Estimates, from a fitted model

# ML-estimated incompressibility [GPa]; ML-estimated Young's modulus [GPa]; ML-estimated melting point [K]
Sc1.8Zr0.1F2.2 | 82 110 1531
LaCrAsS | 72 80 1690
ScCo0.8Ce0.2 | 79 79 1214
BrF | 9.6 15 250
MgGe6 | 66 100 725
Ni8Rh (#139) | 193 230 1677
EuTbSi4N7 | 173 270 2177
Tl2Se3 | 22.2 24 645